Estimates for ideal, clean interfaces

At the estimated r2SCAN+rVV10 level, Nb(110) on In2O3(11−20) (corundum structure) (remark: this method failed a lab check: a work of adhesion's change between two substrates) shows an interface separation energy of 3.6 J/m^2. At the estimated r2SCAN+rVV10 level, a HfSe3(001)/InN(10-10) stack shows a work of separation per unit area of 0.53 J/m^2. According to estimated r2SCAN+rVV10, P2/c GdTaO4(001) on R-3m B6O(01-12) has a work of separation per unit area of 2.82 J/m^2. At the estimated r2SCAN+rVV10 level, I-42d SiO2(001) on Pnnm RuSb2(101) shows a work of separation per unit area of 1.46 J/m^2.